Estimates from a network trained on simulations for real and hypothetical materials (not first-principles results).

| crystal | space group | case | method | remark | result |
|---|---|---|---|---|---|
| Mg2NiRuAs2 | Ibam | - | ML-r²SCAN+rVV10 | - | shear modulus 46 GPa |
| CoOsSiP7 | Pc | - | ML-r²SCAN | - | shear modulus 127 GPa |
| CdGa4As4S | R3m | Au-for-As substitution, Δμ at the growth limit of lowest defect ΔH_f | ML-r²SCAN with HSE06 band edges | further charges may be stable | formation energy with Fermi level in mid gap 1.6 eV |
| Sr3InN | C2/m | - | ML-r²SCAN+rVV10 | - | bulk modulus 30 GPa |